Machine-learning estimates, not calculations

{"formula": "trigonal discandium carbide (0001)/tetragonal Gd2BiO2 (001)", "xc": "surrogate r²SCAN+rVV10", "work of separation per unit area [J m-2]": 2.81}
{"formula": "tetragonal TaMoN (001)/tetragonal barium hydride iodide (001)", "xc": "surrogate r²SCAN+rVV10", "remark": "this method failed a lab check: work of separation", "work of separation per unit area [J m-2]": 0.38}
{"formula": "tetragonal zirconium silicon sulfide (001)/cubic cesium hydride (110)", "xc": "surrogate r²SCAN+rVV10", "remark": "this method failed a lab check: work of separation", "work of separation per unit area [J m-2]": 0.32}
{"formula": "orthorhombic molybdenum digermanide (001)/cubic V3Sn (111)", "xc": "surrogate r²SCAN+rVV10", "work of separation per unit area [J m-2]": 4.26}
{"formula": "I-42m Cu2CdGeTe4(110) on Immm CsS(101)", "xc": "surrogate r²SCAN+rVV10", "work of separation per unit area [J m-2]": 0.57}
{"formula": "rhombohedral PdCoO2 (0001)/tetragonal niobium arsenide (001)", "xc": "surrogate r²SCAN+rVV10", "work of separation per unit area [J m-2]": 5.4}
{"formula": "cubic ZrIr3 (111)/rhombohedral Ba2PCl (0001)", "xc": "surrogate r²SCAN+rVV10", "remark": "this method failed a lab check: work of separation", "work of separation per unit area [J m-2]": 0.75}
{"formula": "orthorhombic red lead (110)/orthorhombic Ca3GeO (110)", "xc": "surrogate r²SCAN+rVV10", "work of separation per unit area [J m-2]": 1.78}
{"formula": "Pnma ZrGe(110) on P6222 TaGe2(10-10)", "xc": "surrogate r²SCAN+rVV10", "work of separation per unit area [J m-2]": 2.48}
{"formula": "cubic HfRu (100)/monoclinic Cu6Sn5 (001)", "xc": "surrogate r²SCAN+rVV10", "work of separation per unit area [J m-2]": 3.73}
{"formula": "tetragonal Nb4O5 (100)/tetragonal magnesium antimonate (001)", "xc": "surrogate r²SCAN+rVV10", "remark": "this method failed a lab check: work of separation", "work of separation per unit area [J m-2]": 5.57}
{"formula": "cubic potassium hexachloropalladate(IV) (100)/tetragonal OsAl2 (001)", "xc": "surrogate r²SCAN+rVV10", "work of separation per unit area [J m-2]": 1.52}
{"formula": "Pna21 BeSiN2(100) on P2/c ZnWO4(110)", "xc": "surrogate r²SCAN+rVV10", "work of separation per unit area [J m-2]": 1.95}
{"formula": "P-62m TaN(10-11) on P63/mmc MoSe2(0001)", "xc": "surrogate r²SCAN+rVV10", "remark": "this method failed a lab check: work of separation", "work of separation per unit area [J m-2]": 0.6}
{"formula": "cubic Sr3BiN (110)/hafnium oxide (010) [Pbca]", "xc": "surrogate r²SCAN+rVV10", "work of separation per unit area [J m-2]": 1.1}
{"formula": "Pnma SrRuO3(010) on Fm-3m Ir(111)", "xc": "surrogate r²SCAN+rVV10", "work of separation per unit area [J m-2]": 2.71}
{"formula": "rhodium silicide (110) (FeSi type) with a silver (111) overlayer", "xc": "surrogate r²SCAN+rVV10", "remark": "this method has passed no lab check, and failed one on pairs that react", "interface separation energy [J m-2]": 2.16}
{"formula": "tetragonal NbPd3 (101)/cubic scandium antimonide (100)", "xc": "surrogate r²SCAN+rVV10", "work of separation per unit area [J m-2]": 2.39}
{"formula": "tetragonal Na2HgO2 (001)/tetragonal praseodymium oxychloride (001)", "xc": "surrogate r²SCAN+rVV10", "work of separation per unit area [J m-2]": 0.22}
{"formula": "Cmcm HfTe5(010) on R3m InSe(0001)", "xc": "surrogate r²SCAN+rVV10", "remark": "this method failed a lab check: work of separation", "work of separation per unit area [J m-2]": 0.2}
{"formula": "tetragonal pentatungsten trisilicide (110)/hexagonal zirconium monotelluride (11-20)", "xc": "surrogate r²SCAN+rVV10", "work of separation per unit area [J m-2]": 2.61}
{"formula": "cubic YPt3 (110)/hexagonal cobalt (10-11)", "xc": "surrogate r²SCAN+rVV10", "work of separation per unit area [J m-2]": 3.81}
{"formula": "tungsten (110) [Im-3m]/tetragonal molybdenum monoboride (001)", "xc": "surrogate r²SCAN+rVV10", "work of separation per unit area [J m-2]": 6.01}
{"formula": "hexagonal niobium digermanide (10-10)/tetragonal diplatinum silicide (101)", "xc": "surrogate r²SCAN+rVV10", "work of separation per unit area [J m-2]": 2.77}
{"formula": "tetragonal Hf2Ge (211)/tetragonal BaNb4O6 (100)", "xc": "surrogate r²SCAN+rVV10", "work of separation per unit area [J m-2]": 2.83}
{"formula": "orthorhombic strontium pyroniobate (010)/tetragonal InGaP2 (112) [zincblende (110)]", "xc": "surrogate r²SCAN+rVV10", "work of separation per unit area [J m-2]": 0.87}
{"formula": "hexagonal Ta4AlC3 (0001)/hexagonal gallium nitride (0001)B", "xc": "surrogate r²SCAN+rVV10", "remark": "this method failed a lab check: work of separation", "work of separation per unit area [J m-2]": 4.1}
{"formula": "rhombohedral molybdenum disulfide (0001)/cubic carbon (111)", "xc": "surrogate r²SCAN+rVV10", "work of separation per unit area [J m-2]": 0.9}
{"formula": "hexagonal hafnium diboride (11-20)/tetragonal platinum(II) sulfide (101)", "xc": "surrogate r²SCAN+rVV10", "remark": "this method failed a lab check: work of separation", "work of separation per unit area [J m-2]": 2.7}
{"formula": "orthorhombic scandium monogermanide (010)/cubic YbHg (100)", "xc": "surrogate r²SCAN+rVV10", "work of separation per unit area [J m-2]": 1.84}
{"formula": "C2/m CoGe(100) on P63/mmc Hf(0001)", "xc": "surrogate r²SCAN+rVV10", "work of separation per unit area [J m-2]": 4.29}
{"formula": "orthorhombic Nb2B3 (010)/cubic VRh3 (100)", "xc": "surrogate r²SCAN+rVV10", "work of separation per unit area [J m-2]": 4.71}